Estimated by a model fitted to DFT

[ML-predicted r2SCAN+rVV10] TiAl (101)/B-terminated ZrB2 (0001) interface (remark: this method has passed no lab check, and failed one on pairs that react): interfacial cleavage energy = 5.5 J m-2
[ML-predicted r2SCAN+rVV10] P-6m2 WC(10-10) on R-3m RbSmSe2(10-11) (remark: this method failed a lab check: work of separation): work of separation (WoS) = 0.6 J m-2
[ML-predicted r2SCAN+rVV10] Pt (111)/Li3P (10-10) interface (remark: this method failed a lab check: work of separation): work of separation (WoS) = 2.1 J m-2
[ML-predicted r2SCAN+rVV10] Mo5Ge3 (100)/ZrGe (001) interface: work of separation (WoS) = 2.2 J m-2
[ML-predicted r2SCAN+rVV10] Fe (111)/Nb3B2 (111) interface: work of separation (WoS) = 4.7 J m-2
[ML-predicted r2SCAN+rVV10] Cmcm Zr3AlN(021) on C2/c BiO2(111) (remark: this method failed a lab check: work of separation): work of separation (WoS) = 7.9 J m-2
[ML-predicted r2SCAN+rVV10] P21/m MoTe2(001) on Pmmn Cu3Ge(001): work of separation (WoS) = 0.8 J m-2
[ML-predicted r2SCAN+rVV10] Ru (10-10)/Sc3InN (111) interface: work of separation (WoS) = 4.8 J m-2
[ML-predicted r2SCAN+rVV10] HfMo2 (100)/CoSi2 (111) interface: work of separation (WoS) = 4 J m-2
[ML-predicted r2SCAN+rVV10] InP (110)/cubic Pr2O3 (110) interface: work of separation (WoS) = 1.3 J m-2
[ML-predicted r2SCAN+rVV10] P63/mmc Ru(10-11) on Immm CsS(010) (remark: this method failed a lab check: work of separation): work of separation (WoS) = 1.6 J m-2
[ML-predicted r2SCAN+rVV10] Zn (0001)/SnF4 (001) interface (remark: this method failed a lab check: work of separation): work of separation (WoS) = 0.4 J m-2
[ML-predicted r2SCAN+rVV10] BeF2 (10-10)/RuSi (110) interface: work of separation (WoS) = 0.5 J m-2
[ML-predicted r2SCAN+rVV10] P4/mmm CoPt(100) on P3121 Te(10-10) (remark: this method failed a lab check: work of separation): work of separation (WoS) = 2.2 J m-2
[ML-predicted r2SCAN+rVV10] Pm-3m YPt3(110) on P-4m2 AlInAs2(001) [zincblende (100)] (remark: this method failed a lab check: work of separation): work of separation (WoS) = 2.4 J m-2
[ML-predicted r2SCAN+rVV10] Na (110)/TaN-terminated Ta2N (−12−11) interface (remark: this method has passed no lab check, and failed one on pairs that react): interfacial cleavage energy = 1.2 J m-2
[ML-predicted r2SCAN+rVV10] P42/mnm MnF2(100) on F-43m ZnSe(110): work of separation (WoS) = 0.3 J m-2
[ML-predicted r2SCAN+rVV10] TmAu (111)/Ti3Al (0001) interface: work of separation (WoS) = 2.9 J m-2
[ML-predicted r2SCAN+rVV10] Pnma BaCl2(100) on F-43m ScPtSb(100): work of separation (WoS) = 0.7 J m-2
[ML-predicted r2SCAN+rVV10] I41/amd Sn(100) on R-3m LiRhO2(10-14) (remark: this method failed a lab check: work of separation): work of separation (WoS) = 1.7 J m-2
[ML-predicted r2SCAN+rVV10] Hf(0001) on CeO2(110) (fluorite structure) (remark: this method failed a lab check: a work of adhesion's change between two substrates): interfacial cleavage energy = 3.3 J m-2
[ML-predicted r2SCAN+rVV10] Ta2C (01-11)/RuO2 (100) interface: work of separation (WoS) = 4.2 J m-2
[ML-predicted r2SCAN+rVV10] Ba (110)/B-terminated MgB2 (0001) interface (remark: this method has passed no lab check, and failed one on pairs that react): interfacial cleavage energy = 2.9 J m-2
[ML-predicted r2SCAN+rVV10] Fm-3m YB12(110) on I-42d ZnGeP2(110) (remark: this method failed a lab check: work of separation): work of separation (WoS) = 2.4 J m-2
[ML-predicted r2SCAN+rVV10] Na2Te (111)/tetragonal ZrO2 (100) interface: work of separation (WoS) = 0.6 J m-2
[ML-predicted r2SCAN+rVV10] MgAl2O4 (100)/AgIn5Se8 (001) interface: work of separation (WoS) = 0.6 J m-2
[ML-predicted r2SCAN+rVV10] Nd2O2S (0001)/RbBr (100) interface: work of separation (WoS) = 0.4 J m-2
[ML-predicted r2SCAN+rVV10] Ar (100)/CuGaS2 (110) interface: work of separation (WoS) = 0.2 J m-2
[ML-predicted r2SCAN+rVV10] Co2MnGe (100)/AlB2-type YSi2 (10-10) interface: work of separation (WoS) = 4.8 J m-2
[ML-predicted r2SCAN+rVV10] NdHg (111)/KLaTe2 (0001) interface (remark: this method failed a lab check: work of separation): work of separation (WoS) = 0.5 J m-2
[ML-predicted r2SCAN+rVV10] C2/m Pt3Si(11-1) on Fd-3m Ge(100) (remark: this method failed a lab check: work of separation): work of separation (WoS) = 2.5 J m-2
[ML-predicted r2SCAN+rVV10] Cu2SnTe3 (101)/ZrSe2 (0001) interface (remark: this method failed a lab check: work of separation): work of separation (WoS) = 0.4 J m-2